According to ML-r2SCAN+rVV10, Hf2AsPS2 (Cm) has an estimated band gap of 0.0 eV.

According to ML-r2SCAN, monoclinic KY$_{2}$MnBi$_{4}$BC$_{7}$(120) surface (P2/c) has a surface energy of 0.5 J/m2.

According to ML-r2SCAN, a neutral Si vacancy (VSi) in hexagonal Sc$_{2}$AuSi$_{3}$ (P6/mmm) (at the Si-rich extreme) has a formation energy of 0.8 eV.

At the ML-HSE06 level, a Ge vacancy (VGe) in cubic Y$_{2}$Ge$_{2}$O$_{7}$ (Fd$\bar{3}$m) (remark: further charges may be stable) shows a transition level above valence band (0/-1) of 2.0 eV.

According to ML-r2SCAN, crystalline Cd on amorphous HfO2 (remark: a learned potential made the glass) has a unrelaxed work of separation of 0.4 J/m².

According to ML-r2SCAN, the ScAu/In$_{2}$AsP(001) interface has an interface energy of -0.3 J/m².

According to ML-r2SCAN+rVV10 with HSE06 band edges, a niobium diselenide contact to ML molybdenum disulfide (remark: this method failed a lab check) has an electron barrier of 1.4 eV.

At the ML-r2SCAN level, Pb7BeSn24Te32 (R3m) shows an electron effective mass of 0.3 m_e.